Machine-learning estimates, not calculations

HfO2 [Pca21], Lu on Hf's site next to Sc on Hf's site by estimated HSE06 -> pair binding energy (Lu_Hf(-1) + Sc_Hf(-1) → Lu_Hf–Sc_Hf(-2)) -0.15 eV